Approximate values from a learned model for real and hypothetical materials

ML-r2SCAN+rVV10 with HSE06 band edges gives a film of tellurium dioxide (110) (P41212) on gallium arsenide (110) (F-43m) a band offset VBM(film) − VBM(substrate) of -1.99 eV.
ML-r2SCAN+rVV10 with HSE06 band edges predicts that a film of bismuth oxychloride (001) (P4/nmm) on Cu2CdSiTe4 (110) (I-42m) has a band offset VBM(film) − VBM(substrate) of -3.15 eV.
ML-r2SCAN+rVV10 with HSE06 band edges gives a film of Sr2ZnN2 (110) (I4/mmm) on indium borate (10-14) (R-3c) a band offset VBM(film) − VBM(substrate) of 2.77 eV.
ML-r2SCAN+rVV10 with HSE06 band edges gives a film of Li2AgSb (110) (F-43m) on RbTbSe2 (10-14) (R-3m) (remark: 4f levels left out) a band offset VBM(film) − VBM(substrate) of 2.33 eV.
ML-r2SCAN+rVV10 with HSE06 band edges gives a film of tin diselenide (0001) (P-3m1) on zirconium germanate (001) (I41/a) a band offset VBM(film) − VBM(substrate) of 2.30 eV.
ML-r2SCAN+rVV10 with HSE06 band edges predicts that a film of iron diphosphide (101) (Pnnm) on copper gallium diselenide (101) (I-42d), fit 2 has a band offset VBM(film) − VBM(substrate) of 0.00 eV.
ML-r2SCAN+rVV10 with HSE06 band edges predicts that Pmc21 AlInN2(010) [wurtzite (10-10)] on Fm-3m HfO2(111), fit 2 has a band offset VBM(film) − VBM(substrate) of 1.46 eV.
ML-r2SCAN+rVV10 with HSE06 band edges predicts that a film of silicon (111) (Fd-3m) on praseodymium niobate (110) (C2/c), fit 2 (remark: 4f levels left out) has a band offset VBM(film) − VBM(substrate) of 2.92 eV.
ML-r2SCAN+rVV10 with HSE06 band edges predicts that a film of sodium oxide (111) (Fm-3m) on tin telluride (110) (Fm-3m) has a band offset VBM(film) − VBM(substrate) of -1.15 eV.
ML-r2SCAN+rVV10 with HSE06 band edges predicts that F-43m AlSb(110) on P31c Si3N4(10-10) has a band offset VBM(film) − VBM(substrate) of 1.91 eV.
ML-r2SCAN+rVV10 with HSE06 band edges gives a film of calcium selenide (100) (Fm-3m) on zirconium molybdate (20-1) (C2/c) a band offset VBM(film) − VBM(substrate) of 3.38 eV.
ML-r2SCAN+rVV10 with HSE06 band edges predicts that a film of zinc gallium telluride (100) (I-4) on bismuth oxyselenide (103) (I4/mmm), fit 2 has a band offset VBM(film) − VBM(substrate) of 0.07 eV.
ML-r2SCAN+rVV10 with HSE06 band edges predicts that a film of indium phosphide (110) (F-43m) on strontium zirconate (001) (Pnma) has a band offset VBM(film) − VBM(substrate) of 2.88 eV.
ML-r2SCAN+rVV10 with HSE06 band edges gives a film of magnesium hydride (110) (P42/mnm) on hafnium oxide (110) (Pca21) a band offset VBM(film) − VBM(substrate) of 1.25 eV.
ML-r2SCAN+rVV10 with HSE06 band edges gives a film of boron arsenide (110) (F-43m) on SrMg2Sb2 (10-11) (P-3m1) a band offset VBM(film) − VBM(substrate) of -0.59 eV.
ML-r2SCAN+rVV10 with HSE06 band edges gives a film of lutetium oxide (100) (Ia-3) on aluminum carbide (0001) (R-3m), fit 2 a band offset VBM(film) − VBM(substrate) of -2.39 eV.
ML-r2SCAN+rVV10 with HSE06 band edges predicts that a film of zinc sulfide (0001)A (P63mc) [4H polytype] on RbNdS2 (0001) (R-3m) (remark: 4f levels left out) has a band offset VBM(film) − VBM(substrate) of -3.00 eV.
ML-r2SCAN+rVV10 with HSE06 band edges gives a film of lithium telluride (110) (Fm-3m) on sodium bromide (100) (Fm-3m) a band offset VBM(film) − VBM(substrate) of 2.40 eV.
ML-r2SCAN+rVV10 with HSE06 band edges predicts that F-43m ScNiBi(110) on P4/nmm Bi2OS2(001) has a band offset VBM(film) − VBM(substrate) of 1.38 eV.
ML-r2SCAN+rVV10 with HSE06 band edges gives I-42d AgGaTe2(110) on Pna21 BeSiN2(010) a band offset VBM(film) − VBM(substrate) of 2.34 eV.
ML-r2SCAN+rVV10 with HSE06 band edges gives a film of Ba3In2O6 (001) (I4/mmm) on lanthanum oxyselenide (01-11) (P-3m1) a band offset VBM(film) − VBM(substrate) of -1.21 eV.
ML-r2SCAN+rVV10 with HSE06 band edges predicts that I-43d Th3P4(100) on I4/mcm Ba3TiS5(001) has a band offset VBM(film) − VBM(substrate) of 0.81 eV.
ML-r2SCAN+rVV10 with HSE06 band edges gives a film of tin selenide (100) (Pnma) on silica (10-11) (P3221), fit 2 a band offset VBM(film) − VBM(substrate) of 3.97 eV.
ML-r2SCAN+rVV10 with HSE06 band edges predicts that a film of strontium peroxide (001) (I4/mmm) on indium tantalate (11-1) (P2/c) has a band offset VBM(film) − VBM(substrate) of 1.12 eV.